## MgZr₃U₂Nb₄Sn₂ in P3m1, No. 156
ML-DFT-r2SCAN results
R at λ = 450 nm: 53 %

## FrNi₃AuF₇ in Pmmm, No. 47
ML-DFT-r2SCAN results
R at λ = 450 nm: 8 %

## YIn₆Se₈ in Fm-3m, No. 225
ML-r2SCAN+rVV10 results
R at λ = 450 nm: 34 %

## Ba₄NTe₂ in I4/mmm, No. 139
ML-r2SCAN+rVV10 results
R at λ = 450 nm: 24 %

## Na₂Zn₁₂Al₅ in R-3m, No. 166
ML-DFT-r2SCAN results
R at λ = 450 nm: 78 %

## Ni₄Mg₃Ag in P4/mmm, No. 123
ML-DFT-r2SCAN results
R at λ = 450 nm: 47 %

## Zr₂InCr₂ in P4/mbm, No. 127
ML-DFT-r2SCAN results
R at λ = 450 nm: 51 %

## Sc₆AsP₂Te₃ in C2/m, No. 12
ML-DFT-r2SCAN results
R at λ = 450 nm: 33 %

## Sc₄Ti₄Ni₂O₇ in I4mm, No. 107
ML-DFT-r2SCAN results
R at λ = 450 nm: 34 %

## Sb₄AsSe₇ in P-3m1, No. 164
ML-DFT-r2SCAN results
R at λ = 450 nm: 66 %

## VRuRh₆ in P4/mmm, No. 123
ML-DFT-r2SCAN results
R at λ = 450 nm: 76 %

## Ti₂V₂C₃ in C2, No. 5
ML-DFT-r2SCAN results
R at λ = 450 nm: 46 %